Formula & Symmetry & System & Method & Remark & Result \\
\hline
Ba2Sc2O5 & P-1 & Li_i defect & an ML model of the study of a defect (r²SCAN, against HSE06's band edges) & further charges may be stable & defect formation energy E_f (E_F at midgap, most favorable chemical potentials) -0.68 eV \\
Bi(0001) coating on CaWO4(001) & - & - & ML-r²SCAN+rVV10 & this method failed a lab check & work of separation (WoS) 0.27 J/m² \\
BaAgPb4 & Cmcm & - & ML-DFT-r2SCAN & - & shear elastic modulus 11.4 GPa \\
NbZrO2 & R-3m & (10-11) facet & ML-DFT-r2SCAN & - & work function 3.38 eV \\
bcc K(100) grown on orthorhombic Sr2In2O5(100) & - & - & ML-r²SCAN+rVV10 & this method failed a lab check & work of interfacial separation 1.72 J/m² \\
Ac2O2Te & P-3m1 & - & ML-DFT-r2SCAN & - & shear elastic modulus 42.4 GPa \\
ML h-BN in contact with Pt(100) & - & - & ML-r²SCAN+rVV10 & - & unrelaxed work of adhesion 0.52 J/m² \\
Cu4BiRuO7 & R-3m & - & ML-r²SCAN+rVV10 & - & bulk modulus B 144 GPa \\
Cs2Hf(BO3)2 & R-3m & - & ML-r²SCAN+rVV10 & - & formation energy -2.88 eV/atom \\
amorphous SiO2/HfO2 with an oxide layer of 50% P and 50% Ti & - & - & ML-DFT-r2SCAN & a learned potential made the glass; this method failed a lab check; the HfO2 is largely crystalline & threshold voltage shift -0.310 V \\
MgTi4O8 & Cmcm & - & ML-r²SCAN+U & - & bulk modulus B 150 GPa \\
ZnAl2GeN4 & I-42m & - & ML-r²SCAN+rVV10 & - & direction-averaged phonon thermal conductivity of the isotopically pure crystal at 300 K from the Boltzmann transport equation with r2SCAN 88 W/(m K) \\